Estimated by a model fitted to DFT

formula  space group  system  functional  result
CuAu-type InGaAs2  -  extra Ga atom between lattice sites in the first coordination shell of Hf on the Ga sublattice, an ordered alloy  ML-estimated HSE06  neutral binding energy 0.19 eV
zinc-blende ZnSe  -  nearest-neighbor pair of a vacancy on the Se site and substitutional P on the Zn sublattice  surrogate HSE06  pair binding energy (P_Zn(+1) + v_Se(+2) → P_Zn–v_Se(+3)) -0.46 eV
α-Al2O3  -  one N atom in an interstitial position immediately neighbouring the Na_Al substitutional defect  ML-HSE06  binding energy in the neutral charge state 4.22 eV
4H-SiC  -  Be_Si substitutional defect and Sr substituting for Si side by side  estimated HSE06  binding energy (positive if they attract) (Be_Si(0) + Sr_Si(+1) → Be_Si–Sr_Si(+1)) 1.86 eV
β-Si3N4  -  Be_i interstitial beside a vacant nitrogen site  ML-HSE06  E_B (neutral) 3.47 eV
monoclinic HfO2  P21/c  Al on Hf's site next to Fe on Hf's site  surrogate HSE06  binding energy (positive if they attract) (Al_Hf(-1) + Fe_Hf(-1) → Al_Hf–Fe_Hf(-2)) -0.06 eV
rutile SnO2  P42/mnm  Ga_Sn-Sr_Sn complex  ML-estimated HSE06  fixed-charge binding energy for Ga_Sn(+1) + Sr_Sn(0) → Ga_Sn–Sr_Sn(+1) 1.38 eV
β-Ga2O3  C2/m  Br on O's site next to interstitial O  ML-predicted HSE06  complex binding energy with E_F at the conduction band's bottom 1.55 eV
Ge-I  -  Ba substituting for Ge paired with a H_i interstitial  ML-predicted HSE06  complex binding energy, Ba_Ge(0) + H_i(+1) → Ba_Ge–H_i(+1) 1.17 eV
InGaZnO4  P2/m  Be in place of one Ga atom paired with Sr on the In site, an ordered alloy  estimated HSE06  pair binding energy for a Fermi level at mid-gap -0.19 eV
h-BN  P63/mmc  As on B's site next to Fe on B's site  surrogate HSE06  energy gain upon As_B(0) + Fe_B(0) → As_B–Fe_B(0) 0.93 eV
Hf0.5Zr0.5O2 in hafnia's polar orthorhombic form, with Hf and Zr in alternate (001) planes  -  Cu on Hf's site next to F on O's site  ML-HSE06  energy lowering upon pairing, Cu_Hf(0) + F_O(+1) → Cu_Hf–F_O(+1) 0.53 eV
A-type La2O3  -  nearest-neighbor pair of a F interstitial and substitutional Be on the La sublattice  ML-HSE06  complex binding energy for total charge -2 0.29 eV
zinc-blende GaAs  -  Fe interstitial as a nearest neighbour of the Li interstitial  estimated HSE06  complex binding energy, Fe_i(+1) + Li_i(+1) → Fe_i–Li_i(+2) -0.21 eV
rutile TiO2  P42/mnm  substitutional Zn on the Ti sublattice beside Mg at a Ti site  estimated HSE06  binding energy of the neutral pair 0.59 eV
alpha-quartz SiO2  P3221  interstitial H paired with a Na interstitial  ML-predicted HSE06  binding energy (attraction positive) for H_i(+1) + Na_i(+1) → H_i–Na_i(+2) -1.13 eV
diamond cubic Si  -  Co atom at an interstitial site beside a V_Si vacancy  surrogate HSE06  binding energy evaluated at the valence band's top 0.91 eV
zinc-blende AlAs  -  Ca on Al's site next to Ti on Al's site  ML-estimated HSE06  E_B (neutral) 1.29 eV
tetragonal SrTiO3  I4/mcm  complex of C at a site normally held by Ti and Zr at a site normally held by Sr at nearest-neighbour separation  estimated HSE06  binding energy (positive if they attract) (Fermi level at the conduction band's bottom) 0.29 eV
HfSiO4  I41/amd  1NN complex of the Si monovacancy with the Fe_Hf substitutional defect  ML-HSE06  binding energy (positive if they attract) (Fe_Hf(-1) + v_Si(-3) → Fe_Hf–v_Si(-4)) -0.27 eV
wurtzite GaN  -  nearest-neighbour pair of B occupying one Ga site and As on the Ga sublattice  surrogate HSE06  binding energy for all-neutral constituents 0.49 eV
wurtzite ZnO  -  nearest-neighbor pair of a fluorine atom at an interstitial site and substitutional tin on the zinc sublattice  surrogate HSE06  binding energy for all-neutral constituents 2.91 eV